- β-Al₀.₅In₀.₂₅Ga₁.₂₅O₃–β-AlGaO₃ heterointerface, coherently strained to (010)-oriented β-Al₀.₂₅Ga₁.₇₅O₃: an ML model of a dielectric-dependent hybrid + SOC (remark: this method failed a lab check) hole barrier from the first layer into the second 0.1 eV
- strontium titanate–PbHf₀.₂₅Zr₀.₇₅O₃ heterointerface, coherently strained to (001)-oriented Ba₀.₅Pb₀.₅SnO₃: an ML model of a dielectric-dependent hybrid + SOC (remark: this method failed a lab check) hole barrier from the first layer into the second -0.4 eV
- potassium tantalate–LaSc₀.₇₅Ga₀.₂₅O₃ heterointerface, coherently strained to (001)-oriented KNbO₃: an ML model of a dielectric-dependent hybrid + SOC (remark: this method failed a lab check) hole barrier from the first layer into the second -0.1 eV
- calcium stannate–silver antimonate heterointerface, coherently strained to (001)-oriented SrTiO₃: an ML model of a dielectric-dependent hybrid + SOC (remark: this method failed a lab check) hole barrier from the first layer into the second -1.4 eV
- β-In₀.₂₅Al₀.₇₅GaO₃–β-Ga₀.₇₅Al₁.₂₅O₃ heterointerface, coherently strained to (2̄01)-oriented β-Al₀.₂₅Ga₁.₇₅O₃: an ML model of a dielectric-dependent hybrid + SOC (remark: this method failed a lab check) hole barrier from the first layer into the second 0.4 eV
- β-Ga₁.₂₅Al₀.₇₅O₃–β-Ga₀.₅Al₁.₅O₃ heterointerface, coherently strained to (010)-oriented β-In₀.₂₅Ga₁.₇₅O₃: an ML model of a dielectric-dependent hybrid + SOC (remark: this method failed a lab check) hole barrier from the first layer into the second 0.2 eV
- potassium niobate–Ba₀.₅Sr₀.₅Hf₀.₇₅Ti₀.₂₅O₃ heterointerface, coherently strained to (001)-oriented Sr₀.₅Pb₀.₅Hf₀.₂₅Sn₀.₇₅O₃: an ML model of a dielectric-dependent hybrid + SOC (remark: this method failed a lab check) hole barrier from the first layer into the second 0.4 eV
- LaScO3/La0.5Bi0.5ScO3 on SrZr0.25Ti0.75O3(001): an ML model of a dielectric-dependent hybrid + SOC (remark: this method failed a lab check) hole barrier from the first layer into the second -0.8 eV
- PbHf0.25Ti0.75O3/PbHfO3 on PrScO3(001): an ML model of a dielectric-dependent hybrid + SOC (remark: this method failed a lab check) hole barrier from the first layer into the second 0.1 eV
- β-AlGa₀.₇₅In₀.₂₅O₃–β-Al₁.₅In₀.₂₅Ga₀.₂₅O₃ heterointerface, coherently strained to (010)-oriented β-Ga₂O₃: an ML model of a dielectric-dependent hybrid + SOC (remark: this method failed a lab check) hole barrier from the first layer into the second 0.1 eV
- strontium hafnate–Sr₀.₅Ba₀.₅TiO₃ heterointerface, coherently strained to (001)-oriented Ba₀.₅Pb₀.₅SnO₃: an ML model of a dielectric-dependent hybrid + SOC (remark: this method failed a lab check) hole barrier from the first layer into the second -0.9 eV
- sodium tantalate–calcium metagermanate heterointerface, coherently strained to (001)-oriented KTa₀.₅Nb₀.₅O₃: an ML model of a dielectric-dependent hybrid + SOC (remark: this method failed a lab check) hole barrier from the first layer into the second -0.1 eV
- Ba₀.₅Ca₀.₅Zr₀.₇₅Ge₀.₂₅O₃–sodium niobate heterointerface, coherently strained to (001)-oriented SrSnO₃: an ML model of a dielectric-dependent hybrid + SOC (remark: this method failed a lab check) hole barrier from the first layer into the second -0.5 eV
- lead titanate–Ba₀.₅Ca₀.₅Hf₀.₅Ti₀.₅O₃ heterointerface, coherently strained to (001)-oriented LSAT: an ML model of a dielectric-dependent hybrid + SOC (remark: this method failed a lab check) hole barrier from the first layer into the second 1.5 eV
- potassium niobate–lanthanum indate heterointerface, coherently strained to (001)-oriented AgNbO₃: an ML model of a dielectric-dependent hybrid + SOC (remark: this method failed a lab check) hole barrier from the first layer into the second -0.2 eV
- SrSn₀.₅Hf₀.₅O₃–lanthanum scandate heterointerface, coherently strained to (001)-oriented BiYO₃: an ML model of a dielectric-dependent hybrid + SOC (remark: this method failed a lab check) hole barrier from the first layer into the second -0.6 eV
- NaNbO3/SrSnO3 on GdScO3(001): an ML model of a dielectric-dependent hybrid + SOC (remark: this method failed a lab check) hole barrier from the first layer into the second 0.7 eV
- β-Al1.5In0.5O3/β-Al1.5Ga0.5O3 on β-Al0.5Ga1.5O3(001): an ML model of a dielectric-dependent hybrid + SOC (remark: this method failed a lab check) hole barrier from the first layer into the second 0.1 eV
- LaIn₀.₂₅Sc₀.₇₅O₃–Na₀.₅K₀.₅TaO₃ heterointerface, coherently strained to (001)-oriented AgTaO₃: an ML model of a dielectric-dependent hybrid + SOC (remark: this method failed a lab check) hole barrier from the first layer into the second 0.2 eV
- barium stannate–strontium zirconate heterointerface, coherently strained to (001)-oriented Sr₀.₅Pb₀.₅HfO₃: an ML model of a dielectric-dependent hybrid + SOC (remark: this method failed a lab check) hole barrier from the first layer into the second -0.1 eV
- potassium niobate–barium stannate heterointerface, coherently strained to (001)-oriented BiAl₀.₂₅Sc₀.₇₅O₃: an ML model of a dielectric-dependent hybrid + SOC (remark: this method failed a lab check) hole barrier from the first layer into the second 0.6 eV
- KTa0.25Nb0.75O3/PbSnO3 on LaSc0.25In0.75O3(001): an ML model of a dielectric-dependent hybrid + SOC (remark: this method failed a lab check) hole barrier from the first layer into the second -0.2 eV
- potassium niobate–SrGe₀.₂₅Ti₀.₇₅O₃ heterointerface, coherently strained to (001)-oriented La₀.₅Bi₀.₅AlO₃: an ML model of a dielectric-dependent hybrid + SOC (remark: this method failed a lab check) hole barrier from the first layer into the second -0.2 eV
- BiLuO₃–Pb₀.₅Sr₀.₅HfO₃ heterointerface, coherently strained to (001)-oriented PrScO₃: an ML model of a dielectric-dependent hybrid + SOC (remark: this method failed a lab check) hole barrier from the first layer into the second 0.2 eV
- BaGe₀.₅Ti₀.₅O₃–K₀.₅Ag₀.₅Ta₀.₂₅Nb₀.₇₅O₃ heterointerface, coherently strained to (001)-oriented LaScO₃: an ML model of a dielectric-dependent hybrid + SOC (remark: this method failed a lab check) hole barrier from the first layer into the second -0.1 eV
- Ag₀.₅K₀.₅NbO₃–Ba₀.₅Sr₀.₅Hf₀.₂₅Ti₀.₇₅O₃ heterointerface, coherently strained to (001)-oriented PrScO₃: an ML model of a dielectric-dependent hybrid + SOC (remark: this method failed a lab check) hole barrier from the first layer into the second 0.3 eV
- lanthanum aluminate–sodium tantalate heterointerface, coherently strained to (001)-oriented SrTiO₃: an ML model of a dielectric-dependent hybrid + SOC (remark: this method failed a lab check) hole barrier from the first layer into the second 0.3 eV
- LaSc₀.₅Al₀.₅O₃–barium stannate heterointerface, coherently strained to (001)-oriented SrSnO₃: an ML model of a dielectric-dependent hybrid + SOC (remark: this method failed a lab check) hole barrier from the first layer into the second 0.6 eV
- KSb₀.₇₅Ta₀.₂₅O₃–KSb₀.₂₅Ta₀.₇₅O₃ heterointerface, coherently strained to (001)-oriented KTa₀.₂₅Sb₀.₇₅O₃: an ML model of a dielectric-dependent hybrid + SOC (remark: this method failed a lab check) hole barrier from the first layer into the second -0.1 eV
- β-Ga₁.₅In₀.₅O₃–β-Ga₁.₇₅In₀.₂₅O₃ heterointerface, coherently strained to (2̄01)-oriented β-Al₀.₂₅In₀.₂₅Ga₁.₅O₃: an ML model of a dielectric-dependent hybrid + SOC (remark: this method failed a lab check) hole barrier from the first layer into the second 0.2 eV
- Pb₀.₅Sr₀.₅HfO₃–strontium zirconate heterointerface, coherently strained to (001)-oriented KTaO₃: an ML model of a dielectric-dependent hybrid + SOC (remark: this method failed a lab check) hole barrier from the first layer into the second 1.2 eV
- Sr0.5Ca0.5HfO3/LaSc0.5In0.5O3 on Ba0.5Ca0.5SnO3(001): an ML model of a dielectric-dependent hybrid + SOC (remark: this method failed a lab check) hole barrier from the first layer into the second -0.5 eV